Machine-learning estimates, not calculations

With estimated HSE06, we obtain for a defect pair of substitutional beryllium on the carbon site and substitutional gallium on the carbon site in 4H-SiC (remark: shallow levels aren't counted) a transition level above valence band (0/-1) of 1.35 eV.

Calculations on Mo on Hf's site next to Si on Hf's site in HfO2 in Pca21 with estimated HSE06 (remark: shallow levels aren't counted) yield a transition level below conduction band (+1/0) of 2.64 eV.